Au1 Ni1 Sn1 (#216), (100) surface
functional: ML-RPBE
adsorption energy of O by RPBE: 1.08 eV